According to ML-r2SCAN, ordered Cs0.5Rb0.5BF4 (space group R-3m) has a rigidity modulus of 6.5 GPa.
At the ML-r2SCAN level, TaNb4B6 (space group Cmmm) shows a rigidity modulus of 220 GPa.
At the ML-r2SCAN+D4 level, Mo4P3O2 (space group R3m) shows a rigidity modulus of 75 GPa.
At the ML-r2SCAN level, Zr3Pt2AuZn3 (space group P-62m) shows a rigidity modulus of 55 GPa.
At the ML-r2SCAN level, Fe3Ta3Si2 (space group Pmm2) shows a rigidity modulus of 110 GPa.
According to ML-r2SCAN, KCuU2Cr2O12 (space group P2_1/c) has a rigidity modulus of 24.8 GPa.
At the ML-r2SCAN+rVV10 level, MnCr2GeS6 (space group R3) shows a rigidity modulus of 50 GPa.
According to ML-r2SCAN, Y6SbTe4 (space group R-3) has a rigidity modulus of 27.9 GPa.
According to ML-r2SCAN, NaCu3Ni4O12 (space group P4/mmm) has a rigidity modulus of 91 GPa.
At the ML-r2SCAN+rVV10 level, CsCd2In3I6Cl4 (space group I4_1/a) shows a rigidity modulus of 4.48 GPa.
At the ML-r2SCAN+rVV10 level, CaLa2YAs4 (space group P-3m1) shows a rigidity modulus of 31.4 GPa.
At the ML-r2SCAN+rVV10 level, Zn2SeS (space group P3m1) shows a rigidity modulus of 31.4 GPa.